# Learned estimates of DFT results for known or invented materials (not calculations)

* GaYO3 in Pnma, (121) slab: ML-DFT-r2SCAN surface energy 1.44 J/m²
* La2PCl3 in P4/nmm: ML-DFT-r2SCAN (remark: without LO-TO splitting) top optical phonon 319 cm⁻¹